# Estimates from a network trained on simulations (not simulated directly)

According to ML-GW (G₀W₀@HSE06), LaNdGe2O7 [P-1] (remark: 4f levels left out) has an estimated band gap of 6.8 eV. According to ML-r2SCAN+rVV10, monolayer SnSe2 on In(101) has a unrelaxed work of separation of 0.9 J/m². According to ML-DFT-r2SCAN, LiMoO2(PO4) [P21/c] has a hole mass of 7 m_e. At the ML-DFT-r2SCAN level, Ca at infinite dilution in La [P63/mmc] shows a heat of solution from its element of 0.2 eV. According to ML-DFT-HSE06, LiEuV4O12 [C2/c] has an estimated band gap of 3.4 eV. According to ML-r2SCAN+rVV10, Cd4SnSi3SbAs7 [P1] has a bulk modulus of 62 GPa. At the ML-DFT-r2SCAN level, a neutral vacant O site (Va_O) in CrVO4 [Cmcm] (O-rich conditions) shows a formation energy of 4.7 eV. At the ML-r2SCAN+rVV10 with HSE06 band edges level, Pm-3n V3Sn(110) on P42/mnm SnO2(100) (remark: this method failed a lab check) shows an electron barrier of -0.6 eV. According to ML-DFT-r2SCAN, the (112) surface plane of Ca2SnAl4Ge2 [I4/mmm] has a work function of 3.9 eV. According to ML-r2SCAN+D4, Ca2GaVO6 [R-3m] has a shear modulus of 63 GPa. At the ML-r2SCAN+U level, YMnCrO5 [P21/c] shows an electron effective mass of 3 m_e. According to ML-r2SCAN+rVV10 with HSE06 band edges, a Ni3Sn4(001) contact to PrSF(001) (remark: this method failed a lab check; 4f levels left out) has an electron barrier of -0.1 eV. At the ML model of the study of a defect (r2SCAN, against HSE06's band edges) level, N substituting for O (N_O) in alpha-Bi2Mo3O12 (remark: further charges may be stable) shows a defect's formation energy in mid-gap, under the growth that favours it of 3.3 eV. According to ML-DFT-r2SCAN, Ca2Mn8Co2NiGe5 [Pmm2] has a formation energy of -0.3 eV/atom. According to ML-DFT-r2SCAN, YMo6Zn [P4/mmm] has a shear modulus of 73 GPa. According to ML-DFT-r2SCAN, InNb(PO4)2 [R-3m] has a shear modulus of 31 GPa. At the ML-HSE06 with spin-orbit coupling where it matters, over all directions level, BaSi2O2N2 [Cmc21] (carriers: electrons) shows an electron effective mass of 0.6 m_e. According to ML-DFT-r2SCAN, amorphous Fe35Al31Co17Zr17 (remark: a learned potential made the glass) has a formation energy of -0.1 eV/atom. At the ML-r2SCAN+rVV10 level, a neutral vacant Te site (Va_Te) in Bi2Te2S [P-3c1] (Te-rich conditions) shows a formation energy of 1.8 eV. At the ML-DFT-r2SCAN level, the (120) surface plane of Sr4Ca5Bi2Au2 [Cmmm] shows a work function of 2.7 eV. At the ML-r2SCAN+rVV10 with HSE06 band edges level, a vacant As site (Va_As) in Rb3Ag3As2 [R-3m] (under the most favorable growth conditions for the defect) (remark: further charges may be stable) shows a formation energy with Fermi level in mid gap of 1.4 eV. According to ML-DFT-r2SCAN, amorphous titanium-boron (56 at.% Ti and 44 at.% B) (remark: a learned potential made the glass) has a density of 4.5 g/cm³. At the ML-r2SCAN+rVV10 level, BaRaSnSe4 [I-42d] shows a bulk modulus of 32 GPa. At the ML-DFT-r2SCAN level, MnCa3Te4 [Cm] shows an estimated band gap of 2.4 eV. At the ML-HSE06 + SOC level, the CdTe/CdSe1−xTex (x = 0.6875) heterojunction grown on CdTe(001) (remark: this method failed a lab check) shows an electron barrier from the first layer into the second of -0.3 eV. According to ML-r2SCAN+rVV10, ScZn4Ge2 [Pnma] has a shear modulus of 37 GPa. At the ML-r2SCAN+rVV10 with HSE06 band edges level, S vacancy in Au2SiS3 [P-1] (remark: further charges may be stable) shows a transition level above valence band (0/-1) of 2.0 eV. At the ML-r2SCAN+rVV10 level, CaCdSiO4 [Ama2] shows a static dielectric constant of 10. At the ML-r2SCAN+rVV10 level, Sr5OSe4 [I4] shows an estimated band gap of 2.8 eV. According to ML-r2SCAN with HSE06's shift, amorphous germanium-arsenic-phosphorus-sulfur (8 at.% Ge, 7 at.% As, 31 at.% P and 54 at.% S) (remark: a learned potential made the glass; this method failed a lab check) has an estimated Tauc gap of 2.3 eV. At the ML model of a learned potential level, amorphous As62Mg33Ti5 oxide shows a density of 3.6 g/cm³. According to ML-DFT-HSE06, BeAl4WS10 [F-43m] has an estimated band gap of 1.0 eV.